Within ML-r²SCAN with HSE06 band edges, a F-for-O substitution (FO) in Cs<sub>5</sub>BiMo<sub>4</sub>O<sub>16</sub> (space group C2/c) (in the growth limit that most favours this defect) (remark: further charges may be stable) is found to have a defect formation energy with E<sub>F</sub> halfway between the VBM and CBM of 0.20 eV.

Within ML-r²SCAN with HSE06 band edges, a Se vacancy defect (VSe) in Sr<sub>2</sub>Pd<sub>3</sub>Se<sub>8</sub> (space group Pbam) (in the growth limit that most favours this defect) (remark: further charges may be stable) is found to have a defect formation energy with E<sub>F</sub> halfway between the VBM and CBM of 0.95 eV.

A Br interstitial (Br<sub>i</sub>) in As<sub>4</sub>S<sub>3</sub> (space group Pnma) was studied in an ML model of the study of a defect (r²SCAN+rVV10, against HSE06's band edges) (remark: further charges may be stable), where its defect formation energy at mid-gap under the most favorable growth conditions equals 1.54 eV.

Interstitial Be in Mg3BeS4 (space group P-43m) (in the growth that favours it most) was studied in ML-r²SCAN+rVV10 with HSE06 band edges (remark: further charges may be stable), where its defect formation energy with E<sub>F</sub> halfway between the VBM and CBM equals 0.92 eV.

A H interstitial (H<sub>i</sub>) in MgGa<sub>2</sub>SnN<sub>4</sub> (space group I-42m) was studied in an ML model of the study of a defect (r²SCAN, against HSE06's band edges) (remark: further charges may be stable), where its defect formation energy at mid-gap under the most favorable growth conditions equals 0.70 eV.

Within ML-r²SCAN with HSE06 band edges, a Zn-on-Te antisite defect (ZnTe) in MgZn<sub>3</sub>Te<sub>4</sub> (space group P-43m) (in the growth limit that most favours this defect) (remark: further charges may be stable) is found to have a defect formation energy with E<sub>F</sub> halfway between the VBM and CBM of 2.89 eV.

A Pd interstitial (Pd<sub>i</sub>) in ZnGeF<sub>6</sub> (space group R-3) (in the growth limit that most favours this defect) was studied in ML-r²SCAN with HSE06 band edges (remark: further charges may be stable), where its defect formation energy with E<sub>F</sub> halfway between the VBM and CBM equals 1.92 eV.

Within ML-r²SCAN+rVV10 with HSE06 band edges, a Se-for-As substitution (SeAs) in As<sub>2</sub>Te<sub>3</sub> (space group C2/m) (in the growth limit that most favours this defect) (remark: further charges may be stable) is found to have a defect formation energy with E<sub>F</sub> halfway between the VBM and CBM of 0.81 eV.